crystal & space group & functional & predicted electronic band gap [eV] \\
\hline
WRh$_4$Ir$_2$ & C2/m & ML-DFT-HSE06 & 0.00 \\
C2H18CaBr2O12S2 & P-1 & ML-DFT-HSE06 & 5.99 \\
Fr$_7$CdPd$_4$F$_{24}$ & Fmm2 & ML-HSEsol & 1.33 \\
Cs33Ti9O34 & Cmc21 & ML-DFT-HSE06 & 0.47 \\